Estimates from a network trained on simulations for possibly hypothetical materials (not simulated directly):

(GeO₂)₀.₅₁₃(ZrO₂)₀.₄₄(P₂O₅)₀.₀₄₇ glass / ML-r²SCAN+rVV10 (remark: a learned potential made the glass) / Young's modulus: 81 GPa
Ta₃₉Mg₂₈Co₁₅B₁₈ glass / ML-r²SCAN (remark: a learned potential made the glass; the modulus is about 15% above a fully relaxed glass's) / Young's modulus: 109 GPa
Cu₂₉Hf₂₉Zr₂₆Ta₁₆ glass / ML-r²SCAN (remark: a learned potential made the glass; the modulus is about 15% above a fully relaxed glass's) / Young's modulus: 86 GPa
(Al₂O₃)₀.₄₃₉(SiO₂)₀.₃₆(HfO₂)₀.₂₀₁ glass / ML-r²SCAN+rVV10 (remark: a learned potential made the glass) / Young's modulus: 126 GPa
Ba₀.₅₁P₀.₄₉O₁.₃₂₇N₀.₂₇₂ glass / ML-r²SCAN+rVV10 (remark: a learned potential made the glass) / Young's modulus: 44.8 GPa
Ba₃₀Se₇₀ glass (at.%) / ML-r²SCAN+rVV10 (remark: a learned potential made the glass) / Young's modulus: 24.0 GPa
amorphous Si64N23H13 at 2.571 g/cm³ / ML-r²SCAN+rVV10 (remark: a learned potential made the glass) / Young's modulus: 141 GPa
Si₀.₇₆Sr₀.₁₇Al₀.₀₇O₀.₇₃₅N₀.₇₀₆ glass / ML-r²SCAN+rVV10 (remark: a learned potential made the glass) / Young's modulus: 125 GPa
(Bi₂O₃)₀.₃₇₆(Al₂O₃)₀.₂₂₄(SnO₂)₀.₄ glass / ML-r²SCAN+rVV10 (remark: a learned potential made the glass) / Young's modulus: 76 GPa
Ge₅Si₁₅Sb₄₃Te₃₇ glass / ML-r²SCAN+rVV10 (remark: a learned potential made the glass) / Young's modulus: 25.6 GPa
(Ga₂O₃)₀.₆₆₇(ZrO₂)₀.₃₃₃ glass / ML-r²SCAN+rVV10 (remark: a learned potential made the glass) / Young's modulus: 119 GPa
Fe₈₉B₁₁ glass / ML-r²SCAN (remark: a learned potential made the glass; the modulus is about 15% above a fully relaxed glass's) / Young's modulus: 156 GPa
amorphous Si50As23Se27 / ML-r²SCAN+rVV10 (remark: a learned potential made the glass) / Young's modulus: 44.7 GPa
Ge₃₇Si₃₄Te₁₆Se₁₃ glass / ML-r²SCAN+rVV10 (remark: a learned potential made the glass) / Young's modulus: 56 GPa
(Lu₂O₃)₀.₅₇₅(HfO₂)₀.₄₂₅ glass / ML-r²SCAN+rVV10 (remark: a learned potential made the glass) / Young's modulus: 128 GPa
(La₂O₃)₀.₂₇₈(SiO₂)₀.₄₉₆(Ta₂O₅)₀.₂₂₆ glass / ML-r²SCAN+rVV10 (remark: a learned potential made the glass) / Young's modulus: 77 GPa
(SiO₂)₀.₇₁₈(B₂O₃)₀.₁₅₄(Al₂O₃)₀.₀₇₁(Li₂O)₀.₀₅₈ glass / ML-r²SCAN+rVV10 (remark: a learned potential made the glass) / Young's modulus: 57 GPa
(ZrO₂)₀.₄₂₂(Nb₂O₅)₀.₁₉₇(Ta₂O₅)₀.₁₆₃(GeO₂)₀.₂₁₈ glass / ML-r²SCAN+rVV10 (remark: a learned potential made the glass) / Young's modulus: 89 GPa
(HfO₂)₀.₇₁₁(La₂O₃)₀.₁₁₁(SiO₂)₀.₁₇₈ glass / ML-r²SCAN+rVV10 (remark: a learned potential made the glass) / Young's modulus: 116 GPa
amorphous Al47Hf25Cr23Zr5 oxide / ML-r²SCAN+rVV10 (remark: a learned potential made the glass) / Young's modulus: 126 GPa
amorphous La73C19Li3O5 at 2.140 g/cm³ / ML-r²SCAN+rVV10 (remark: a learned potential made the glass) / Young's modulus: 37.3 GPa
(SnO₂)₀.₇₃₃(In₂O₃)₀.₁₁₁(MgO)₀.₁₅₆ glass / ML-r²SCAN+rVV10 (remark: a learned potential made the glass) / Young's modulus: 125 GPa
amorphous Ge33Sn19S32Te16 / ML-r²SCAN+rVV10 (remark: a learned potential made the glass) / Young's modulus: 31.4 GPa
Zr₀.₄₇Ga₀.₄₂Mg₀.₁₁O₁.₅₁N₀.₁₁₄ glass / ML-r²SCAN+rVV10 (remark: a learned potential made the glass) / Young's modulus: 127 GPa
amorphous Al52Ti32Si16 oxide / ML-r²SCAN+rVV10 (remark: a learned potential made the glass) / Young's modulus: 125 GPa
amorphous B86C10Fe4 at 2.463 g/cm³ / ML-r²SCAN+rVV10 (remark: a learned potential made the glass) / Young's modulus: 359 GPa
Ta₅₄B₂₃C₁₅N₈ glass (mass density 2.145 g cm⁻³) / ML-r²SCAN+rVV10 (remark: a learned potential made the glass) / Young's modulus: 254 GPa
Hf₆₃Fe₁₉O₄H₁₄ glass (mass density 2.405 g cm⁻³) / ML-r²SCAN+rVV10 (remark: a learned potential made the glass) / Young's modulus: 115 GPa
Sr₆₃Sn₁₀Sb₇S₂₀ glass / ML-r²SCAN+rVV10 (remark: a learned potential made the glass) / Young's modulus: 29.4 GPa
amorphous Y53Cr28Sr19 oxide / ML-r²SCAN+rVV10 (remark: a learned potential made the glass) / Young's modulus: 81 GPa
(SiO₂)₀.₆₁₈(GeO₂)₀.₂₃(HfO₂)₀.₁₀₅(Nb₂O₅)₀.₀₄₇ glass / ML-r²SCAN+rVV10 (remark: a learned potential made the glass) / Young's modulus: 60 GPa
amorphous Mo57W43 oxide / ML-r²SCAN+rVV10 (remark: a learned potential made the glass) / Young's modulus: 37.0 GPa